Neural-network predictions

Rb3TaTe4 in P4332, no. 212 / ML-r2SCAN+rVV10 (remark: without LO-TO splitting) / top optical phonon 217 cm-1